| crystal | theory | remark | result |
|---|---|---|---|
| Mg15.8Ti13.7Ga10.9O59.6 glass | ML-r2SCAN | a learned potential made the glass | estimated energy gap including band tails 3.3 eV |
| SbTeSe glass (atomic ratio Sb:Te:Se = 60:7:33) | ML-r2SCAN+D3 | a learned potential made the glass | estimated electronic band gap ignoring tail states 1.1 eV |
| amorphous Si32Ga18Te34Se16 | ML-HSE06 | a learned potential made the glass | estimated electronic band gap ignoring tail states 1.9 eV |
| amorphous Sr74Sb26 oxide | ML-HSE06 | a learned potential made the glass | estimated energy gap including band tails 3.9 eV |
| SiSbSeS glass (atomic ratio Si:Sb:Se:S = 22:6:50:22) | ML-r2SCAN+D3 | a learned potential made the glass | estimated electronic band gap ignoring tail states 2.1 eV |
| amorphous As20Ge17Si31Se32 | ML-HSE06 | a learned potential made the glass | estimated electronic band gap ignoring tail states 1.9 eV |
| amorphous Mg14Sb10S76 | ML-r2SCAN+D3 | a learned potential made the glass | estimated electronic band gap ignoring tail states 1.8 eV |
| SiSbTeSe glass (atomic ratio Si:Sb:Te:Se = 10:8:45:37) | ML-HSE06 | a learned potential made the glass | estimated electronic band gap ignoring tail states 1.5 eV |